Estimates for ideal, clean interfaces

Calculations on I4/m Nb4N5(100) on Fm-3m Ir(111) with ML-predicted r2SCAN+rVV10 yield a work of separation of 3.22 J/m². With ML-predicted r2SCAN+rVV10, we obtain for rock-salt KF(100)/rhombohedral Bi2GeTe4(0001) a work of separation of 0.21 J/m².